Learned estimates of DFT results for possibly hypothetical materials (not simulated directly).

When F-43m AgI(110) on I-42d CuGaS2(110) is calculated with ML-r2SCAN+rVV10 with HSE06 band edges, the valence band lineup (film measured from the substrate) is -0.3 eV.
When Y at infinite dilution in rhombohedral antimony (R-3m, no. 166) is calculated with ML-r2SCAN+rVV10, the heat of solution ΔH_sol from the pure element is -1.1 eV.
When tetragonal PrOCl (001) covered by B2 TiRe (100) is calculated with ML-r2SCAN+rVV10 (remark: this method failed a lab check), the W_sep is 1.0 J m-2.
We ran ML-r²SCAN on a dilute Pt solute in Zr (P63/mmc) and found that its heat of solution ΔH_sol from the pure element is -1.3 eV.
We ran ML-r2SCAN+U on Ir2MoO6 (P42/mnm) and found that its shear modulus is 93 GPa.
When Fd-3m C(110) on F-43m ZnTe(110) is calculated with ML-r2SCAN+rVV10 with HSE06 band edges, the valence band lineup (film measured from the substrate) is -0.1 eV.
We ran ML-HSE06 + spin-orbit coupling on the AlGaN (Al fraction 0.25)/In0.0625Al0.1875Ga0.75N heterojunction, coherently strained to (0001)-oriented GaN (remark: this method failed a lab check) and found that its conduction band lineup (second layer measured from the first layer) is -0.3 eV.
When orthorhombic GaNi5Pt6 (Cmmm, no. 65) is calculated with ML-r²SCAN, the plasma energy is 5.5 eV.
We ran ML-r²SCAN on TiTaIrCo3Ge2Bi (Cm) and found that its predicted energy gap is 1.0 eV.
When a substitutional N impurity at the S site in monoclinic Ra2P2S6 (P2_1/c, no. 14) is calculated with ML-HSE06 (remark: further charges may be stable), the (-/0) acceptor level above the valence band is 1.3 eV.
When a Se monovacancy in trigonal molybdenum sulfide selenide (P-3m1, no. 164) is calculated with ML-r2SCAN+rVV10 with HSE06 band edges (remark: further charges may be stable), the (-/0) acceptor level above the valence band is 0.8 eV.
We ran ML-r2SCAN+rVV10 on Ca (111) on top of N-terminated TaN (11−21) (ε-TaN structure) (remark: this method failed a lab check) and found that its W_sep is 2.4 J m-2.
When Zr2Cr2CuNiO8 (P21) is calculated with ML-r²SCAN, the incompressibility is 177 GPa.
We ran ML-r2SCAN+rVV10 with HSE06 band edges on Fd-3m LuIr2(111) on Pm-3m Na3OCl(100) (remark: this method failed a lab check) and found that its Ec − EF at the interface is 0.2 eV.
We ran ML-r²SCAN on LuHfMo2C2S2 (R-3m) and found that its formation energy per atom is -1.0 eV/atom.
We ran ML-r2SCAN+rVV10 on P14C78N8 glass (at.%, 2.705 g/cm3) (remark: a learned potential made the glass) and found that its elastic modulus (E) is 348 GPa.
When cubic double perovskite strontium gallium tantalate is calculated with ML-r²SCAN, the high-frequency relative permittivity is 4.2.
When a (001)-oriented surface of tetragonal La4Cu (I4/m, no. 87) is calculated with ML-r²SCAN, the work function φ is 2.9 eV.
When a (010)-oriented surface of monoclinic Ag2GeS3 (P2_1/c, no. 14) (from the bulk band edges) is calculated with ML-r²SCAN, the E_vac − E_VBM is 5.9 eV.
We ran ML-r²SCAN on a neutral Te vacancy in Cs2Ca2TeO6 (R-3) (Te-rich) and found that its formation energy is 10.5 eV.
When (In2O3)0.613(GeO2)0.226(ZnO)0.161 glass is calculated with ML-r2SCAN+rVV10 (remark: a learned potential made the glass), the elastic modulus (E) is 103 GPa.
When orthorhombic Al4GeC4 (Pmmn, no. 59) is calculated with ML-r2SCAN, quasi-harmonic to first order, the αV/3 at 300 K (r2SCAN) is 5 ppm/°C.
When the Re (10-10)/PtTe2 monolayer junction is calculated with ML-r2SCAN+rVV10 with HSE06 band edges (remark: this method failed a lab check), the Ec − EF at the interface is 1.1 eV.
When a (110)-oriented surface of tetragonal ordered SrSmGa0.75Al0.25O4 (P4mm, no. 99) is calculated with ML-r²SCAN (remark: 4f levels left out), the E_vac − E_VBM is 5.5 eV.